At the ML-r2SCAN+rVV10 level, monoclinic C6H16Br4Cu2N2 (P21/c) shows a CBM effective mass of 0.76 m0.
At the ML-DFT-r2SCAN level, a-SiO2/ZrO_x/a-HfO2 (3.6×10¹⁴ Zr atoms/cm² in the interlayer) (remark: a learned potential made the glass; this method failed a lab check; the HfO2 is largely crystalline) shows a ΔVt of -0.091 V.
According to ML-r2SCAN+rVV10, Ba2AuP (Fm-3m) (temperature: 300) has an isotropic average of the lattice thermal conductivity tensor at 300 K without isotopic disorder (phonon Boltzmann equation, r2SCAN meta-GGA) of 1.25 W/mK.
According to ML-DFT-r2SCAN, (Ca,Li)O_x-inserted amorphous SiO2/HfO2 (inserted cations: 75% Ca, 25% Li) (remark: a learned potential made the glass; this method failed a lab check; the HfO2 is largely crystalline) has a ΔVt of -0.874 V.
According to ML-r2SCAN with HSE06 band edges, the point defect Nb_Cu in monoclinic Sr3CeCuGe2O10 (Cm) (remark: further charges may be stable) has a (0/−1) level relative to the valence band maximum of 3.12 eV.
According to ML-DFT-r2SCAN, monoclinic Zr6Si2Rh2Au3 (P21) has a plasma frequency of 1.98 eV.
At the ML-r2SCAN with HSE06 band edges level, the point defect V_Se in triclinic C14H6N6Se (P1) (remark: further charges may be stable) shows a (0/−1) level relative to the valence band maximum of 1.93 eV.
At the ML-DFT-r2SCAN level, a dilute solid solution of scandium in cubic iridium (Fm-3m) shows an enthalpy of solution from the pure element of -2.41 eV.